A fitted model's guesses (not calculations)

Within ML-r2SCAN+rVV10, Sb2S6O21 (space group P-1, triclinic) is found to have a m_h of 10 m₀.

Within ML-r2SCAN, 6H-A Ba3NiSb2O9 is found to have a static ε_r of 18.

InGd2Se6 (space group Pmmn, orthorhombic) was studied in ML-r2SCAN, where its elastic shear modulus equals 29 GPa.

CsPd2Te3 (space group P-3m1, trigonal) was studied in ML-r2SCAN+rVV10, where its ΔE_f equals -0.6 eV/atom.

LaGeSi (space group I-4m2, tetragonal) was studied in ML-r2SCAN, where its bulk resistivity at room temperature equals 31 μΩ·cm.

Hf2TiAl (space group I4/mmm, tetragonal) was studied in ML-r2SCAN, where its predicted E_gap equals 0.0 eV.

Within ML-r2SCAN, lithium aluminate (space group R-3m, rhombohedral) is found to have an elastic shear modulus of 115 GPa.

Within ML-r2SCAN, TiTe3O8 (space group Ia-3) is found to have an electronic dielectric constant of 5.2.